Approximate values from a learned model for real and hypothetical materials:

With ML-r2SCAN meta-GGA, we obtain for Ta₃Nb₂As₃ [#71] an elastic stiffness C13 of 126 GPa.

Calculations on titanium ditelluride (TiTe₂) [#166] with ML-r²SCAN+rVV10 yield an elastic stiffness C13 of 11 GPa.

Calculations on Sr₂FeSb₂ [#36] with ML-r²SCAN+rVV10 yield an elastic stiffness C13 of 25 GPa.

With ML-r²SCAN+rVV10, we obtain for SmYbSe₃ [#63] an elastic stiffness C13 of 46 GPa.

With ML-r2SCAN meta-GGA, we obtain for DyBi₂O₄Br [#123] an elastic stiffness C13 of 32 GPa.

With ML-r²SCAN+U, we obtain for Sr₃Sn₂ZrO₉ [#164] an elastic stiffness C13 of 102 GPa.

With ML-r2SCAN meta-GGA, we obtain for Y₂RuGa₄Ge₂ [#139] an elastic stiffness C13 of 61 GPa.

Calculations on SnCrMoO6 [Pc] with ML-r²SCAN+U yield an elastic stiffness C13 of 163 GPa.

Calculations on Y₃Ir₅B₂ [#127] with ML-r2SCAN meta-GGA yield an elastic stiffness C13 of 134 GPa.

With ML-r²SCAN+U, we obtain for ZnSO₃ [#62] an elastic stiffness C13 of 66 GPa.

Calculations on Zn4IrGa5 [P4/mmm] with ML-r2SCAN meta-GGA yield an elastic stiffness C13 of 82 GPa.

With ML-r2SCAN meta-GGA, we obtain for CaLa₂Zn₉ [#166] an elastic stiffness C13 of 46 GPa.

With ML-r2SCAN meta-GGA, we obtain for V5Sb4 [I4/m] an elastic stiffness C13 of 33 GPa.

With ML-r²SCAN+U, we obtain for Ni₂Fe₃Sb(AsO₄)₆ [#146] an elastic stiffness C13 of 91 GPa.

Calculations on Gd(HF)(BF₄)₂F [#11] with ML-r2SCAN meta-GGA yield an elastic stiffness C13 of 30 GPa.

Calculations on Y5InNi6 [Immm] with ML-r2SCAN meta-GGA yield an elastic stiffness C13 of 70 GPa.

With ML-r2SCAN meta-GGA, we obtain for HfZrSc9BiO5 [P4/mmm] an elastic stiffness C13 of 72 GPa.

Calculations on YRhNi₂ [#123] with ML-r2SCAN meta-GGA yield an elastic stiffness C13 of 113 GPa.

With ML-r2SCAN meta-GGA, we obtain for BaPdSb2 [Pmmn] an elastic stiffness C13 of 36 GPa.

With ML-r2SCAN meta-GGA, we obtain for La3Cr5 [P4] an elastic stiffness C13 of 26 GPa.

Calculations on Hf₃Se₄ [#65] with ML-r2SCAN meta-GGA yield an elastic stiffness C13 of 62 GPa.

Calculations on TiAg₃Al₂ [#194] with ML-r2SCAN meta-GGA yield an elastic stiffness C13 of 67 GPa.

Calculations on La₄CoInSe₂ [#10] with ML-r²SCAN+rVV10 yield an elastic stiffness C13 of 45 GPa.

Calculations on Mg2Pd5 [C2/c] with ML-r2SCAN meta-GGA yield an elastic stiffness C13 of 91 GPa.

With ML-r²SCAN+rVV10, we obtain for K5Rb5Ge2As3P3 [Pnma] an elastic stiffness C13 of 12 GPa.

With ML-r²SCAN+rVV10, we obtain for Sn₃MnS₅ [#140] an elastic stiffness C13 of 17 GPa.

Calculations on Cr₅SiS₂ [#69] with ML-r²SCAN+rVV10 yield an elastic stiffness C13 of 33 GPa.

Calculations on Sc2Ge2O7 [Cmmm] with ML-r2SCAN meta-GGA yield an elastic stiffness C13 of 131 GPa.

With ML-r2SCAN meta-GGA, we obtain for HfRbP [#62] an elastic stiffness C13 of 16 GPa.

With ML-r2SCAN meta-GGA, we obtain for ScV₃Ga₄Ir₂ [#38] an elastic stiffness C13 of 96 GPa.

With ML-r2SCAN meta-GGA, we obtain for CaPdP₂ [#63] an elastic stiffness C13 of 70 GPa.

Calculations on Ca₂Pt₄SiSb₃ [#115] with ML-r2SCAN meta-GGA yield an elastic stiffness C13 of 105 GPa.